Rough figures, taken from calculations and perturbed at random.

If you need the complex binding energy for neutral defects (positive means attraction) for a V_O-V_O pair in cubic scandium oxide, approximate HSE06 hybrid DFT gives about 0.28 eV.
At the approximate HSE06 hybrid DFT level, the complex binding energy for neutral defects (positive means attraction) for Sb on Si's site next to interstitial Cl in diamond cubic Si (Fd-3m) is 0.38 eV.
In the case of a F_O-Sn_Si pair in low quartz (silica) (remark: the host may rearrange around F_O(0)), the complex binding energy for neutral defects (positive means attraction) from approximate HSE06 hybrid DFT is about 2.37 eV.
For a N_Si-Te_Si pair in diamond cubic silicon, we find the approximate HSE06 hybrid DFT complex binding energy for neutral defects (positive means attraction) to be 2.38 eV.
For the complex binding energy for neutral defects (positive means attraction) for an Al_Ti-V_O pair in anatase titanium dioxide, the approximate HSE06 hybrid DFT value is 3.62 eV.
Approximate HSE06 hybrid DFT complex binding energy for neutral defects (positive means attraction) for In on Zn's site next to a vacancy of Zn in wurtzite ZnO (P63mc): 2.33 eV.
Note on Mo on W's site next to a vacancy of W in 2H-WS2 (P63/mmc): complex binding energy for neutral defects (positive means attraction) with approximate HSE06 hybrid DFT is about -0.50 eV.
Modelling a Si_Hf-V_Hf pair in polar orthorhombic hafnium oxide (Pca2_1, #29) (remark: the host may rearrange around Si_Hf–v_Hf(0); v_Hf(0) can rearrange into a lower defect; the host may rearrange around v_Hf(0); v_Hf can rearrange into a lower defect) with approximate HSE06 hybrid DFT, one finds that the complex binding energy for neutral defects (positive means attraction) is 1.3 eV.
Going by approximate HSE06 hybrid DFT, the complex binding energy for neutral defects (positive means attraction) for a B_Ge-F_i pair in diamond-cubic germanium (Fd-3m, #227) should be about 1.62 eV.
Result for a Ge_C-N_C pair in carbon (C) (Fd-3m, #227), approximate HSE06 hybrid DFT level, complex binding energy for neutral defects (positive means attraction): 1.14 eV.
Approximate HSE06 hybrid DFT puts the complex binding energy for neutral defects (positive means attraction) for an Al_Ga-Cl_O pair in β-gallium oxide (C2/m, #12) at 0.00 eV.
For a La_Al-O_i pair in alpha-alumina, we find the approximate HSE06 hybrid DFT complex binding energy for neutral defects (positive means attraction) to be about 0.71 eV.
Turning to a Ga_Zr-Ga_Zr pair in monoclinic zirconia (P2_1/c, #14), the approximate HSE06 hybrid DFT complex binding energy for neutral defects (positive means attraction) amounts to 1.45 eV.
For a N_O-W_In pair in IGZO (InGaZnO4) (P2/m, #10, ordered mixed crystal), the approximate HSE06 hybrid DFT complex binding energy for neutral defects (positive means attraction) is about 2.2 eV.
